Estimates, from a fitted model

Each compound, then its ML-estimated modulus of compression [GPa]
Dy-Mn-Al-Mo compound Dy4Mn2Al11Mo: 97
Ni2Mo3C0.8N0.2: 323
Mg0.33Fe1.67SiO4: 148
Fe3Sb2As4S12: 34.1
cesium thallium oxide CsTlO2: 74
SmH6Mo2NO9: 39.9
V-Mo compound V0.03Mo0.97: 261
Sc2SiO: 122
Na0.96Ca0.04Al0.968Mg0.032Si2O6: 136
SiWO4: 170
TeS: 17.0
cerium lanthanum oxide CeLaO3: 119
PrO4: 67
Na3As2BH2P4O17: 40.4
Al-Co compound Al0.95Co1.05: 165
MoI2O2: 22.3
CsN2.76C0.24: 18.6
manganese boride Mn3B: 178
Nb-Mo-Pd compound NbMoPd: 224
manganese nickel oxide MnNi2O4: 175
Ga-Ru compound Ga7Ru3: 155
molybdenum telluride MoTe (Fm-3m, No. 225): 61
CsNa2ScP2O8: 64
CeAgO3F: 84
gallium vanadate: 111
Na0.54Ca0.46Mg0.3Ti0.7Si2O6: 115
Ir3.2Ge0.8 (P63/mmc): 307
Co(IO4)2: 35.0
P4H4BrNO6 (P6/mmm, No. 191): 18.6
Be2CO4: 96
Cr-Ni-Ir compound CrNiIr: 236
Si0.46Rh0.54: 205